Learned estimates of DFT results for materials that may not exist:

* BiNiRhO6 (C2): ML-HSE estimated band gap with spin-orbit coupling 0.78 eV
* neodymium manganese ruthenium oxide NdMn3Ru4O12 (R-3): ML-r²SCAN+U (remark: 4f levels left out) gap slope with pressure -4 meV/GPa
* Sc2PdO4 (Fd-3m): ML-HSEsol volume 12.3 Å³/atom
* PrBr3(10-10) [P6_3/m]/AlGa3N4(010) [Cm] [wurtzite (11-20)] stack: ML-r²SCAN+rVV10 interface dipole 0.11 eV
* calcium tin tantalum oxide CaSn3Ta2O12 (C2/c), evaluated at temperature T = 300 K: ML-r²SCAN isochoric heat capacity 2.51 MJ/(m³ K)
* intermetallic Mn3Al4Zn8Rh9 (Ibam): ML-r²SCAN size of the spin polarisation at Fermi level 0.4 %
* GaIr6Rh2Sn3Zn4 (Cmmm): ML-r²SCAN bulk over shear modulus 2.62
* Ta7CrInIr2Pd9 (P-4m2): ML-r²SCAN cohesive energy 6.07 eV/atom
* Br6OSr4 (P6_3mc): ML-r²SCAN electron Frohlich coupling 2.22
* intermetallic Al3Ag7Pt8Au3 (Cm): ML-r²SCAN reflectance (450 nm) 53.7 %
* scandium palladium antimonide Sc3PdSb3 (C2/m): ML-r²SCAN permittivity at 633 nm (ε1) 6.3
* Cd2OSe (Cmc2_1): ML-r²SCAN zero point energy 32.7 meV/atom
* calcium indium oxide CaInO3 (R3), evaluated at temperature T = 300 K: ML-r²SCAN median speed (heat carriers) 3.03 km/s
* Ca2Ni2P3PdSc (P-62m): ML-r²SCAN daylight through a 10 nm film 34.1 %
* intermetallic CaYAgZn (P4mm): ML-r²SCAN density 5.24 g/cm³
* Li2Mn2CdCl8 (Pm): ML-r²SCAN+U+rVV10 shifted to the HSE06 gap refractive index at long wavelengths 1.77
* barium indium copper germanide BaInCuGe2 (I-4m2): ML-r²SCAN reflectance (633 nm) 53.1 %
* CdGeS4Zn (R3): ML-r²SCAN estimated least direct gap with spin-orbit coupling 2.48 eV
* P-3m1 CaCd2As2(10-11) on Pn-3m Cu2O(110): ML-r²SCAN+rVV10 interface dipole -0.35 eV
* O12P3TiWZn (R3c): ML-r²SCAN+U shifted to the HSE06 gap efficiency of an ideal solar cell 0.5 μm thick by direct absorption 21.8 %
* intermetallic Mn5Co2 (C2/c): ML-r²SCAN hydrostatic bulk modulus 108 GPa
* ZnSe2(100) [Pa-3]/Sb2S3(100) [Pnma] interface: ML-r²SCAN+rVV10 with HSE06 band edges conduction offset (film less substrate) 0.53 eV
* intermetallic Ba2RhGa10 (I4/mmm): ML-r²SCAN elastic constant (C12) 42 GPa
* intermetallic Zn4Fe3Ni (Pmmm): ML-r²SCAN elastic constant (C13) 107 GPa